- interface of AlAsSb (Sb content 12.5%) with AlAsP (P content 68.75%), strained to AlSb (001): ML-HSE06 + spin-orbit coupling (remark: this method failed a lab check) electron barrier from the first layer into the second -0.24 eV
- interface of Al0.5625Ga0.4375As0.6875Sb0.3125 with In0.5Al0.5As0.8125P0.1875, strained to GaAs (001): ML-HSE06 + spin-orbit coupling (remark: this method failed a lab check) electron barrier from the first layer into the second -0.14 eV
- interface of MgTe with MgSe, strained to GaSb (001): ML-HSE06 + spin-orbit coupling (remark: this method failed a lab check) electron barrier from the first layer into the second -0.59 eV
- interface of Al0.1875Ga0.8125As0.5625Sb0.4375 with AlGaAs (Al content 93.75%), strained to GaAs (001): ML-HSE06 + spin-orbit coupling (remark: this method failed a lab check) electron barrier from the first layer into the second -0.17 eV